Rough figures, taken from calculations and perturbed at random

beta-N₄Si₃, Si-site Mg neighboring a N-site vacancy (Mg_Si–V_N) by approximate HSE → pairing energy (energy released on pairing) for Mg_Si⁻² + V_N⁻¹ -> (Mg_Si-V_N)⁻³ -0.61 eV